Compound  Theory  Remark  Density [g/cm³]
a-GeSbTeSe (atomic ratio Ge:Sb:Te:Se = 9:23:43:25)  ML-r2SCAN+rVV10  a learned potential made the glass  5.40
amorphous P11Ge63S26  ML-r2SCAN+rVV10  a learned potential made the glass  4.22
a-La–Ti–O (19 at.% La, 17.5 at.% Ti and 63.5 at.% O)  ML-r2SCAN+rVV10  a learned potential made the glass  5.30
FeCoZr metallic glass (atomic ratio Fe:Co:Zr = 79:11:10)  ML-r2SCAN  a learned potential made the glass  7.66
a-Sc–Hf–La–O (24.1 at.% Sc, 8.8 at.% Hf, 5.4 at.% La and 61.8 at.% O)  ML-r2SCAN+rVV10  a learned potential made the glass  5.71
CoFeNb metallic glass (atomic ratio Co:Fe:Nb = 56:38:6)  ML-r2SCAN  a learned potential made the glass  8.41
a-SnGeAsTe (atomic ratio Sn:Ge:As:Te = 15:8:27:50)  ML-r2SCAN+rVV10  a learned potential made the glass  5.60
a-Ti–Al–O–N (26.1 at.% Ti, 16 at.% Al, 20.8 at.% O and 37 at.% N)  ML-r2SCAN+rVV10  a learned potential made the glass  3.82
a-GeP (atomic ratio Ge:P = 31:69)  ML-r2SCAN  a learned potential made the glass  3.54
FeNbSiB metallic glass (atomic ratio Fe:Nb:Si:B = 58:7:22:13)  ML-r2SCAN  a learned potential made the glass  6.76
a-GeAsSbS (atomic ratio Ge:As:Sb:S = 33:3:29:35)  ML-r2SCAN+rVV10  a learned potential made the glass  4.56
non-crystalline SiO2-La2O3-BaO-K2O (molar ratio 84.9:5.4:7.5:2.2)  ML-r2SCAN+rVV10  a learned potential made the glass  3.01